# A fitted model's guesses for real and hypothetical materials (not first-principles results)

compound; symmetry; functional; remark; result
CrSi17N24; Pm; ML-r²SCAN; -; total (electronic + ionic) dielectric constant 9
amorphous GeSiSbSe (atomic ratio Ge:Si:Sb:Se = 16:22:26:36); -; ML-r²SCAN; a learned potential made the glass; static relative permittivity ε_r 16
Na2YScS4O12; P63/m; ML-r²SCAN; -; predicted band-gap energy 4.4 eV
a-SiO2/a-HfO2 interface with Ta–In oxide interlayer (cation ratio 50:50, total cation dose 3.6×10¹⁴ cm⁻²); -; ML-r²SCAN; "a learned potential made the glass; this method failed a lab check; the HfO2 is largely crystalline"; gate threshold voltage shift -0.12 V
Ge/In0.75Al0.25P heterostructure, strained to Si0.625Ge0.375 (110); -; ML-HSE06 + SOC; this method failed a lab check; conduction band offset of In0.75Al0.25P with respect to Ge 0.0 eV
LiSc2O2N; P-3m1; ML-HSE; -; total (electronic + ionic) dielectric constant 33
amorphous In0.8Ta0.2O1.7/Si; -; ML-r²SCAN with hybrid band edges; "a learned potential made the glass; this method failed a lab check"; electron injection barrier -0.9 eV
(001) BaMg3O4 surface; Cmmm; ML-r²SCAN; -; ΔE_NH3* (r2SCAN) -0.8 eV